# Learned estimates of DFT results for known or invented materials (not simulated directly)

compound	space group	method	effective mass of electrons [mₑ]
orthorhombic C₁₀H₁₀AgBF₄N₄O	P2₁2₁2	ML-r2SCAN+rVV10	5.7
La2Cu2O5	Pnma	ML-r²SCAN	3.4